Estimated by a model fitted to DFT

Pm-3n Nb3Sn(110) on Fm-3m Ir(111)
functional: ML-r2SCAN+rVV10
separation work: 5.46 J/m²

I4/mmm Ba2ZrO4(001) on Pm-3m ScF3(100)
functional: ML-r2SCAN+rVV10
separation work: 0.36 J/m²

Cu3Au(111) on CaF2(110) (fluorite structure)
functional: ML-r2SCAN+rVV10
remark: this method failed a lab check: a work of adhesion's change between two substrates
ideal work of separation (W_sep): 0.55 J/m²

cubic RuAl(100) deposited on hexagonal Hf2S(0001)
functional: ML-r2SCAN+rVV10
separation work: 6.29 J/m²